Compound & Symmetry & System & Theory & Remark & Result \\
\hline
SbSi$_{15}$F$_{64}$ (111) & P-43m, no. 215 & - & ML-r2SCAN+rVV10 & - & surface energy σ 0.10 J m⁻² \\
Ti3O2N2 & Pmmm & - & ML-r2SCAN & - & ΔE$_{f}$ -2.47 eV per atom \\
Sb(0001) deposited on thortveitite-structured Sc$_{2}$Si$_{2}$O$_{7}$(111) & - & - & ML-r2SCAN+rVV10 with HSE06 band edges & - & n-SBH 2.65 eV \\
ZnCdSi$_{2}$P$_{4}$ & I-4, no. 82 & Ni$_\text{i}$ & an ML model of the study of a defect (r2SCAN, against HSE06's band edges) & further charges may be stable & defect formation enthalpy at mid-gap E$_{F}$ under the growth conditions most favourable to the defect 1.49 eV \\
interface of In$_{0.375}$Ga$_{0.625}$As$_{0.4375}$Sb$_{0.5625}$ with InAs grown on GaSb(110) & - & - & ML-HSE06 + SOC & this method failed a lab check & VBM of In$_{0.375}$Ga$_{0.625}$As$_{0.4375}$Sb$_{0.5625}$ relative to InAs 0.42 eV \\
amorphous Si$_{0.84}$Ti$_{0.16}$O$_{x}$N$_{y}$ (N/(N+O) = 0.06) & - & - & an ML model of a learned potential & - & volumetric mass density 2.36 g/cc \\
amorphous Si90B10 oxynitride with 30% N & - & - & ML-r2SCAN with HSE06's shift & a learned potential made the glass; this method failed a lab check & estimated optical gap E$_{opt}$ from Tauc extrapolation 5.47 eV \\
Ag$_{2}$Ga$_{2}$YBa$_{2}$ & R-3m, no. 166 & - & ML-r2SCAN+rVV10 & - & ΔE$_{f}$ -0.35 eV per atom \\